Surrogate-model predictions

According to ML-r²SCAN+rVV10, In(110)/Pm(0001) has a work of interfacial separation of 2.1 J/m². According to ML-r²SCAN+rVV10, Nb5Te4(100)/Pb(110) has a work of interfacial separation of 0.47 J/m². According to ML-r²SCAN+rVV10, Na(110) on Zr-ended Zr2SnC(0001) (211 MAX structure) (remark: this method has passed no lab check, and failed one on pairs that react) has a work of separation (WoS) of 1.26 J/m². At the ML-r²SCAN+rVV10 level, HfSi2(001)/In(110) shows a work of interfacial separation of 1.5 J/m². According to ML-r²SCAN+rVV10, CuGaS2(101)/RbHoSe2(10-14) has a work of interfacial separation of 0.59 J/m². At the ML-r²SCAN+rVV10 level, MnSb(10-10)/Ti3AlN(110) shows a work of interfacial separation of 3.05 J/m². According to ML-r²SCAN+rVV10, P21/c MoO2(010) on R-3m Ba3P2O8(0001) (remark: this method failed a lab check: work of separation) has a work of interfacial separation of 0.66 J/m². At the ML-r²SCAN+rVV10 level, Ti3Se4(10-10)/Ir(111) shows a work of interfacial separation of 2.48 J/m².